{"formula": "YCuIn2Se4", "sg": "I-4", "xc": "ML-r²SCAN+rVV10", "remark": "without LO-TO splitting", "top zone-centre optical mode [cm-1]": 222}
{"formula": "InCdLiP2", "sg": "No. 115", "xc": "ML-r2SCAN meta-GGA", "remark": "without LO-TO splitting", "top zone-centre optical mode [cm-1]": 364}
{"formula": "ordered Ba0.25Sr0.75Te", "sg": "No. 221", "xc": "ML-r²SCAN+rVV10", "remark": "without LO-TO splitting", "top zone-centre optical mode [cm-1]": 132}
{"formula": "K3As", "sg": "No. 194", "xc": "ML-r²SCAN+rVV10", "remark": "without LO-TO splitting", "top zone-centre optical mode [cm-1]": 142}